Surrogate-model predictions

| formula | theory | remark | elastic modulus [GPa] |
|---|---|---|---|
| a-Te<sub>90</sub>As<sub>6</sub>Ba<sub>4</sub> | ML-r²SCAN+rVV10 | a learned potential made the glass | 19.5 |